{"formula": "amorphous Fe60Lu40", "xc": "ML-DFT-r2SCAN", "remark": "a learned potential made the glass", "mass density [g/cm³]": 10.06}
{"formula": "amorphous Sn31As17S26Se26", "xc": "ML-r2SCAN+rVV10", "remark": "a learned potential made the glass", "mass density [g/cm³]": 4.70}
{"formula": "Te41As32Ge27 glass", "xc": "ML-r2SCAN+rVV10", "remark": "a learned potential made the glass", "mass density [g/cm³]": 5.23}
{"formula": "non-crystalline Fe82B9Zr9", "xc": "ML-DFT-r2SCAN", "remark": "a learned potential made the glass", "mass density [g/cm³]": 7.42}
{"formula": "HfO2-MgO-TiO2 glass (19 mol% MgO and 14 mol% TiO2, balance HfO2)", "xc": "ML-r2SCAN+rVV10", "remark": "a learned potential made the glass", "mass density [g/cm³]": 7.92}
{"formula": "La2O3-Nb2O5-TiO2 glass (31.9 mol% TiO2 and 19.3 mol% Nb2O5, balance La2O3)", "xc": "ML-r2SCAN+rVV10", "remark": "a learned potential made the glass", "mass density [g/cm³]": 5.59}
{"formula": "amorphous Nb77Zr23 oxide", "xc": "ML-r2SCAN+rVV10", "remark": "a learned potential made the glass", "mass density [g/cm³]": 4.51}
{"formula": "TiO2/Ta2O5-doped ZrO2 glass (13.1 mol% TiO2 and 9.3 mol% Ta2O5)", "xc": "ML-r2SCAN+rVV10", "remark": "a learned potential made the glass", "mass density [g/cm³]": 5.87}